{"compound": "Cmcm TiSi2(010) on P6322 BaAl2O4(10-10), fit 2", "method": "ML-r2SCAN+rVV10 with HSE06 band edges", "remark": "this method failed a lab check", "φ_Bn [eV]": 1.40}